Sr6CoSi10MoPt3 (I4mm, tetragonal) by ML-r2SCAN → elastic constant (C12) 53 GPa